Estimates from a network trained on simulations for possibly hypothetical materials (not first-principles results):

[ML-r2SCAN] Bi2 F15 In3 [P4mm, No. 99]: total (electronic + ionic) dielectric constant = 10.1
[ML-HSE06] Bi1 Cs1 O2 [C2/c, No. 15], (11-1) surface, from the bulk band edges: ionization potential (IP) = 4.43 eV
[ML-r2SCAN+rVV10] Cl1 Se1 V1 [C2/m, No. 12]: formation energy per atom = -1.29 eV per atom
[ML-r2SCAN] As1 Be1 Ge2 P1 [F222, No. 22]: hole effective mass = 0.294 m0
[ML-RPBE] YPtBi2 [P4/nmm], (001) surface: ΔE_CO* (RPBE) = -0.53 eV
[ML-HSE06 + spin-orbit coupling] interface of Ga0.8125In0.1875P with In0.4375Al0.1875Ga0.375As0.5Sb0.5 on In0.375Al0.625As(001) (remark: this method failed a lab check): CBO (In0.4375Al0.1875Ga0.375As0.5Sb0.5 − In0.1875Ga0.8125P) = 0.01 eV
[ML-r2SCAN+rVV10] Mo3 S8 [P3m1, No. 156], at 300 K: k_L (no isotope scattering) = 32.2 W m-1 K-1
[ML-HSE06] βII-Li2MnSiO4, (110) surface, from the bulk band edges: ionization potential (IP) = 5.42 eV
[ML-r2SCAN] C1 F11 Pu1 Rb2 [Pmm2, No. 25], (201) surface, from the bulk band edges: ionization potential (IP) = 8.21 eV
[ML-r2SCAN+U] Al2 Fe2 Ga1 O9 Tl1 [Pcca, No. 54]: incompressibility = 184 GPa
[ML-HSE06] amorphous Si16Se79S5 (remark: a learned potential made the glass): estimated bandgap without tail states = 2.51 eV
[ML-r2SCAN+rVV10] Be2SnAs6 [C2/m], Be and Sn on each other's sites, charge: 0: energy cost of swapping two nearby atoms = 0.88 eV
[ML-r2SCAN+rVV10 with HSE06 band edges] SiSe2 (010) (Ibam) deposited on CdZnTe2 (100) (P-4m2) [zincblende (110)], fit 2: VBO (SiSe2 − CdZnTe2) = -1.04 eV
[ML-r2SCAN+rVV10 with HSE06 band edges] Ca2 Se4 Sn1 [Pnma, No. 62], point defect V_Se (remark: further charges may be stable): (1+/0) charge transition level above the VBM = 0.81 eV
[an ML model of a learned potential] amorphous Si56La44 oxynitride with 29% N: specific mass = 4.60 g cm⁻³
[ML-r2SCAN+U+rVV10] Cs2InSbCl6 [Fm-3m]: G = 8.9 GPa
[ML-r2SCAN+rVV10] MgWO4 (−111)/Al (001) interface (remark: this method failed a lab check): interfacial cleavage energy = 0.88 J/m²
[ML-r2SCAN] Hf2 Ho2 O5 S2 [R3m, No. 160], (01-12) surface (remark: 4f levels left out): ionization potential (IP) = 5.80 eV
[ML-DD-RSH-CAM] SrCeCu2O4 [C2/m], O vacancy (remark: further charges may be stable): (0/1-) charge transition level above the VBM = 3.12 eV
[ML-r2SCAN] Ca1 Ru3 [R-3m, No. 166], (01-12) surface: surface energy = 1.72 J/m²
[ML-HSE06] Cd1 Na2 Se8 Sn2 Zn4 [Cm, No. 8], (010) surface, from the bulk band edges: ionization potential (IP) = 5.17 eV
[ML-r2SCAN+U] KCu6B2O10 [P21/c]: G = 34.8 GPa
[ML-r2SCAN] BaPtO3 [P4/mbm]: electron band mass = 1.36 m0
[ML-r2SCAN+rVV10] La2Zr2O7 (110) (Fd-3m)/Tl2O (0001) (R-3m) junction (remark: this method failed a lab check): work of separation (WoS) = 0.27 J/m²
[ML-r2SCAN with HSE06 band edges] Ce1 O2 [Fm-3m, No. 225], point defect H_i, in the growth that favours it most (remark: further charges may be stable): formation energy (E_F = E_g/2) = 0.56 eV
[ML-r2SCAN] F6 Rh1 Sr2 Zn1 [P-1, No. 2]: electron band mass = 2.21 m0
[ML-r2SCAN+rVV10 with HSE06 band edges] Au3NbTe4 [P-43m], Co on Nb's site (remark: further charges may be stable): (0/1-) charge transition level above the VBM = 0.32 eV
[ML-r2SCAN+rVV10] Be (0001) (P6_3/mmc)/N (100) (Fd-3m) junction (remark: this method failed a lab check): work of separation (WoS) = 0.89 J/m²
[ML-r2SCAN with HSE06 band edges] interface between NbC and α-Ga2O3 (0001) (remark: this method failed a lab check): n-type barrier height = 0.42 eV
[ML-r2SCAN+rVV10] WSi2 (110)/Ni (001) interface (remark: this method failed a lab check): interfacial cleavage energy = 4.81 J/m²
[ML-r2SCAN] Ga3 Ge1 Hf2 N7 [Pnma, No. 62]: total (electronic + ionic) dielectric constant = 18.3
[ML-r2SCAN] F6 O4 S1 Te2 [P2_12_12_1, No. 19]: hole effective mass = 4.1 m0